formula & space group & system & method & remark & result \\
\hline
Mo(110) on MgGa2O4(001) (spinel structure) & - & - & ML-r²SCAN+rVV10 with HSE06 band edges & - & electron barrier 1.12 eV \\
Ti$_{5}$Se$_{4}$(110)/lithium fluoride (100) interface & - & - & ML-r²SCAN+rVV10 & this method failed a lab check & work of separation 0.27 J/m² \\
(001) monoclinic Cl$_{4}$CsSb surface & C2/m, monoclinic & - & ML-r²SCAN & - & ionization energy 6.64 eV \\
hexagonal ErGa$_{2}$Ni$_{3}$ & P$\bar{6}$2m, hexagonal & - & ML-r²SCAN & - & plasma frequency 3.91 eV \\
trigonal Cr$_{2}$H$_{2}$Se & P$\bar{3}$m1, trigonal & - & ML-r²SCAN & - & predicted band gap 0.00 eV \\
glassy Se-S-Y (39 at.% S and 16 at.% Y, balance Se) & - & - & ML-r²SCAN with HSE06's shift & a learned potential made the glass; this method failed a lab check & predicted Tauc gap 1.73 eV \\
Al0.75Ga0.25Sb/In0.625Al0.375As0.8125Sb0.1875 on InAs0.6875Sb0.3125(001) & - & - & ML-HSE06+SOC & this method failed a lab check & hole barrier from the first layer into the second 0.13 eV \\
monolayer bismuth selenide contacted by zirconium silicon telluride & - & - & ML-r²SCAN+rVV10 & - & unrelaxed work of separation 0.26 J/m² \\
glassy Se-As-Si (33 at.% As and 30 at.% Si, balance Se) & - & - & ML-r²SCAN with HSE06's shift & a learned potential made the glass; this method failed a lab check & predicted Tauc gap 1.77 eV \\
Zr3Ga4C & R-3m & (01-18) surface & ML-r²SCAN & - & work function 4.05 eV \\
amorphous SiO$_{2}$/HfO$_{2}$ gate stack with 75% Yb–25% Ba oxide dipole layer & - & - & ML-r²SCAN & a learned potential made the glass; this method failed a lab check; the HfO2 is largely crystalline & threshold shift -0.629 V \\
tetragonal Pt$_{2}$Si$_{2}$SrZn & P4$_{2}$/ncm, tetragonal & - & ML-r²SCAN & - & predicted band gap 0.00 eV \\
trigonal Ga$_{5}$O$_{14}$PdY$_{3}$ & P321, trigonal & - & ML-HSE & - & electronic permittivity 3.97 \\
monoclinic Bi$_{7}$F$_{11}$O$_{5}$ & C2, monoclinic & - & ML-r²SCAN & - & electronic permittivity by r2SCAN 3.92 \\
C16H24Br2NiO14S2 & P-1 & - & ML-r²SCAN+rVV10 & - & mean electron mass 9.2 m_e \\
RbMgTaSe4 & P21/m & - & ML-r²SCAN+rVV10 & - & hole mass 1.11 m_e \\